# Predictions of a model fitted to DFT (not first-principles results)

| compound | space group | theory | longitudinal sound velocity v_L [km/s] |
|---|---|---|---|
| In2Yb4Sr4As7 | #160 | ML-r2SCAN+rVV10 | 3.78 |
| La6Nd3V6Ge6Rh10 | #1 | ML-r²SCAN | 4.40 |